Calculated results with some random noise added

Within approximate HSE06, Mg on Al's site next to N on O's site in rhombohedral LaAlO3 is found to have a transition level below conduction band (+4/+3) of 5.1 eV. N occupying one O site and Ta occupying one Hf site on neighbouring sites in Hf0.5Zr0.5O2 in hafnia's polar orthorhombic form, with Hf and Zr in alternate (001) planes was studied in approximate HSE06 (remark: the host may rearrange around N_O–Ta_Hf(+6); N_O–Ta_Hf(+6) may not be converged; the host may rearrange around N_O(+7); N_O(+7) may not be converged), where its binding energy for E_F pinned at the host's own trapped hole's level equals -0.94 eV.